# Surrogate-model predictions (not simulated directly)

With an ML model of a dielectric-dependent hybrid + spin-orbit coupling, we obtain for a strontium hafnate/KTaxNb1−xO3 (x = 0.25) heterostructure, coherently strained to (001)-oriented NaTa0.25Nb0.75O3 (remark: this method failed a lab check) a valence band offset (first layer relative to the second layer) of -0.15 eV. Calculations on a SrxPb1−xHfO3 (x = 0.5)/calcium stannate heterostructure, coherently strained to (001)-oriented GdScO3 with an ML model of a dielectric-dependent hybrid + spin-orbit coupling (remark: this method failed a lab check) yield a valence band offset (first layer relative to the second layer) of 1.61 eV. Calculations on a K0.5Na0.5Nb0.5Sb0.5O3/SrxPb1−xHfO3 (x = 0.5) heterostructure, coherently strained to (001)-oriented GdScO3 with an ML model of a dielectric-dependent hybrid + spin-orbit coupling (remark: this method failed a lab check) yield a valence band offset (first layer relative to the second layer) of -1.29 eV. With an ML model of a dielectric-dependent hybrid + spin-orbit coupling, we obtain for a lanthanum aluminate/bismuth scandate heterostructure, coherently strained to (001)-oriented SrTiO3 (remark: this method failed a lab check) a valence band offset (first layer relative to the second layer) of -1.00 eV.